Source of all values: a machine-learned model estimating the named method's output, not calculations or measurements. Some random noise has been added.

The ML-predicted HSE06 binding energy (positive if they attract) (between neutral defects) for a Sc–vacancy defect pair ($\mathrm{Sc_{Ga}}$–$\mathrm{V_{Ga}}$) in zinc-blende gallium antimonide is 0.4 eV.
For reference, the ML-predicted HSE06 binding energy (positive if they attract) (between neutral defects) for F on O's site next to Li on La's site in hexagonal La2O3 (P-3m1) is about 4.5 eV.
Turning to a nitrogen atom occupying an oxygen lattice site paired with a lithium atom occupying a gallium lattice site in beta-Ga2O3, the ML-predicted HSE06 binding energy (positive if they attract) (between neutral defects) amounts to 0.6 eV.
Q: What is the ML-predicted HSE06 E_b (neutral defects, energy released on pairing) for a gallium vacancy defect next to an oxygen interstitial in IGZO (#10, ordered mixed crystal)? A: 2.5 eV.
